Calculated results with some random noise added

Compound & Space group & System & Functional & Remark & Result \\
\hline
Sc2O3 & Ia-3 & As migration by the interstitial mechanism, bixbyite, charge +5 & approximate DFT (r2SCAN) & r2SCAN's barrier changed by -0.57 eV from the smaller supercell to the larger, so it may not be converged in the cell's size & barrier to long-range migration in three dimensions 1.99 eV \\
β-gallia & - & Ga-vacancy-assisted migration of Ga-site Hf, charge state -2 & approximate DFT (r2SCAN) & r2SCAN's barrier changed by -0.35 eV from the smaller supercell to the larger, so it may not be converged in the cell's size & [0 1 0] migration barrier 2.43 eV \\